ML-r2SCAN+rVV10 predicts that NiPdSi2 in Pmc21 has an elastic constant (C13) of 126 GPa.